According to ML-r2SCAN+rVV10, the (11-20) surface of SrLaPS (R3m) (from the bulk band edges) has an ionization energy of 4.05 eV.

According to ML-DFT (r2SCAN), the (0 0 1) surface of CaSi (P212121) (from the bulk band edges) has an ionization energy of 2.87 eV.

According to ML-hybrid DFT (HSE06), the (1 1 0) surface of Ca2Si3O8 (C2/m) (from the bulk band edges) has an ionization energy of 7.37 eV.

According to ML-r2SCAN+U, the (100) surface of Ba2SnO4 (Pnma) (from the bulk band edges) has an ionization energy of 4.73 eV.

According to ML-hybrid DFT (HSE06), the (1 1 1) surface of CuAs2F12 (P-1) (from the bulk band edges) has an ionization energy of 11.26 eV.

At the ML-DFT (r2SCAN) level, the (0 2 -1) surface of K3Ti3PN2O3 (P-1) (from the bulk band edges) shows an ionization energy of 2.96 eV.

At the ML-r2SCAN+U level, the (2 1 1) surface of KCdCl3 (Pm-3m) (from the bulk band edges) shows an ionization energy of 7.55 eV.

At the ML-r2SCAN+rVV10 level, the (1 1 2) surface of Cs4TlSbCl12 (I41/amd) (from the bulk band edges) shows an ionization energy of 6.55 eV.

According to ML-r2SCAN+rVV10, the (0001) surface of ScAgTeSe (R-3m) (from the bulk band edges) has an ionization energy of 5.03 eV.

According to ML-r2SCAN+rVV10, the (001) surface of MnSb2Te4 (I-42m) (from the bulk band edges) has an ionization energy of 4.78 eV.

According to ML-hybrid DFT (HSE06), the (1 0 0) surface of CaTi2SnO6 (Amm2) (from the bulk band edges) has an ionization energy of 5.15 eV.

According to ML-DFT (r2SCAN), the (1 0 0) surface of orthorhombic Al2Mo3O12 (from the bulk band edges) has an ionization energy of 8.86 eV.

At the ML-hybrid DFT (HSE06) level, the (110) surface of SbVO4 (C2/m) (from the bulk band edges) shows an ionization energy of 6.55 eV.

At the ML-hybrid DFT (HSE06) level, the (1-10) surface of C28H20N2O4 (P-1) (from the bulk band edges) shows an ionization energy of 5.79 eV.

According to ML-DFT (r2SCAN), the (0 1 0) surface of SrSm2O4 (Pnma) (from the bulk band edges) (remark: 4f levels left out) has an ionization energy of 4.59 eV.

According to ML-DFT (r2SCAN), the (1 1 0) surface of GeSnO3 (P4mm) (from the bulk band edges) has an ionization energy of 5.61 eV.

At the ML-DFT (r2SCAN) level, the (1 -2 1) surface of Sr21V5Sn7Se11S25 (P-1) (from the bulk band edges) shows an ionization energy of 3.84 eV.

According to ML-hybrid DFT (HSE06), the (011) surface of HfHKN2 (P212121) (from the bulk band edges) has an ionization energy of 3.46 eV.

According to ML-r2SCAN+rVV10, the (010) surface of CuPdCl4 (Pbam) (from the bulk band edges) has an ionization energy of 6.96 eV.

At the ML-r2SCAN+rVV10 level, the (1 0 0) surface of Cd2Ge2Sb3P (C2) (from the bulk band edges) shows an ionization energy of 4.68 eV.

According to ML-hybrid DFT (HSE06), the (11-20) surface of CdSe (P63mc) (from the bulk band edges) has an ionization energy of 6.27 eV.

At the ML-r2SCAN+U level, the (1 0 1) surface of MgVSiO4 (Pnma) (from the bulk band edges) shows an ionization energy of 3.32 eV.

According to ML-hybrid DFT (HSE06), the (01-15) surface of SrMn2(AsO4)2 (R-3) (from the bulk band edges) has an ionization energy of 7.16 eV.

At the ML-DFT (r2SCAN) level, the (0 1 0) surface of K2Pd(SO4)2 (P-1) (from the bulk band edges) shows an ionization energy of 6.02 eV.